Rough figures, taken from calculations and perturbed at random.

The approximate r2SCAN number for the E(Ga site, bulk In0.25Ga0.75N) − E(main interface site) of Be in place of Ga or In at the interface of In0.25Ga0.75N on GaN(0001) (2.85×10¹⁴ per cm²) is about -0.09 eV.
Within approximate HSE06, the metastable transition level ε(+3/+2) measured down from the CBM for S on O's site next to Si on Ga's site in beta-Ga2O3 (C2/m) comes to about 2.3 eV.
Property: transition level ε(+1/0) measured from the VBM; system: Vac_{O}-W_{Hf} in monoclinic HfO2; approximate PBE0 value: 4.3 eV.
Note that the approximate r²SCAN (VASP, unrelaxed, k points: 4, spin orbit: False) n-SBH change for In for Si in plane 1 (site 2, with 3 Co and 4 Si as neighbours) at a contact of amorphous Co0.50Si0.50 on Si, sample 1 is about 0.0 eV.
If you need the conduction band offset of the second layer with respect to the first layer for the junction between In0.5Ga0.5As0.9375Sb0.0625 and Al0.625Ga0.375As0.3125Sb0.6875, (001) orientation, at the in-plane lattice constant of In0.6875Al0.3125As, approximate HSE06+SOC gives 1.22 eV.
Within approximate r2SCAN, the relative energy of the most stable configuration found at 4.16 Å separation (q = 0, closest pair set to zero) for F_{O}-Ca_{Al} in alpha-Al2O3 comes to about 0.4 eV.
According to approximate HSE06+SOC, the valence band offset of the first layer with respect to the second layer for the junction between In0.8125Ga0.1875As0.1875P0.8125 and In0.6875Al0.3125As0.6875P0.3125, (001) orientation, at the in-plane lattice constant of InP equals about -0.08 eV.
Here the three-dimensional migration energy for cobalt-vacancy-assisted migration of cobalt-site rhenium in Co (P6_3/mmc, hcp) is given by approximate r2SCAN as 0.13 eV.
If you need the work of separation for hexagonal MoSe2(0001) covered by orthorhombic Si2N2O(010), approximate r²SCAN+rVV10 gives 0.28 J/m^2.
